Properties predicted by machine learning for possibly hypothetical materials:

According to ML-r2SCANh, Ca23FeBi4O32 [P2/m, no. 10] has an estimated band gap of 1.2 eV.